# Machine-learning estimates for known or invented materials (not calculations)

With ML-HSE06, we obtain for weberite Mn₂Sb₂O₇ an electronic contribution to the dielectric constant of 3.83. Calculations on Rb₂UBr₄F₂ (C2/m, monoclinic) with ML-r2SCAN+U and HSE06 yield an electronic contribution to the dielectric constant of 2.74. Calculations on CaCrF₅ (Immm, orthorhombic) with ML-HSE06 yield an electronic contribution to the dielectric constant of 2.09. Calculations on Ba5TeS4 (I41/a) with ML-HSE06 yield an electronic contribution to the dielectric constant of 4.58. With ML-HSE06, we obtain for Y₂FeSbO₇ (Imma, orthorhombic) an electronic contribution to the dielectric constant of 4.19. Calculations on Zn₂GeO₄ (Fd3̄m, cubic) with ML-r2SCAN yield an electronic contribution to the dielectric constant of 4.06. With ML-r2SCAN, we obtain for CsHBr2 (I4/mcm) a high-frequency dielectric constant ε∞ (r2SCAN) of 2.73. Calculations on C8H14F3PS (P-1) with ML-r2SCAN+rVV10 and HSE06 yield an electronic contribution to the dielectric constant of 2.57.